Estimates for ideal, clean interfaces

{"compound": "HfIr₃(100)/CuGaO₂(011̄2) interface", "method": "ML-r²SCAN+rVV10", "remark": "this method failed a lab check: work of separation", "work of separation [J/m²]": 2.32}
{"compound": "R-3 CaSnO3(01-12) on P21/c Sr2B2O5(100)", "method": "ML-r²SCAN+rVV10", "work of separation [J/m²]": 0.93}
{"compound": "BAs(110)/CaAgP(101̄0) interface", "method": "ML-r²SCAN+rVV10", "work of separation [J/m²]": 1.24}
{"compound": "P63/mmc LiO(10-12) on Immm Na2PtO2(010)", "method": "ML-r²SCAN+rVV10", "work of separation [J/m²]": 1.54}